Learned estimates of DFT results for known or invented materials.

With ML-r2SCAN+rVV10, we obtain for non-crystalline hafnium tin zinc oxide (Sn/(Hf+Sn+Zn) = 0.36, Zn/(Hf+Sn+Zn) = 0.17) (remark: a learned potential made the glass) a per-atom formation energy of -2.69 eV/atom. Calculations on non-crystalline zinc zirconium niobium oxide (Zr/(Zn+Zr+Nb) = 0.24, Nb/(Zn+Zr+Nb) = 0.22) with ML-r2SCAN+rVV10 (remark: a learned potential made the glass) yield a per-atom formation energy of -2.55 eV/atom.